# Predictions of a model fitted to DFT for materials that may not exist (not simulated directly)

crystal & symmetry & case & theory & remark & result \\
\hline
RuO2 (110)–ML PbI2 interface & - & - & ML-r²SCAN+rVV10 & - & energy per unit area to separate the interface into unrelaxed slabs 0.29 J/m² \\
Sc2Pd8Si & Immm, no. 71 & - & ML-r2SCAN & - & bare plasma frequency ω_pl 3.72 eV \\
AgCd2AlS4 & I-42m, no. 121 & Li at the Cd position (Li_Cd) & ML-r²SCAN with HSE06 band edges & further charges may be stable & ε(0/-1) − E_v 0.47 eV \\
interface of β-Ga2O3 with β-Al1.25Ga0.75O3, coherently strained to (001)-oriented β-Al1.25Ga0.75O3 & - & - & an ML model of a dielectric-dependent hybrid + spin-orbit coupling & this method failed a lab check & valence band discontinuity ΔE_v (positive if higher in β-Ga2O3) 0.20 eV \\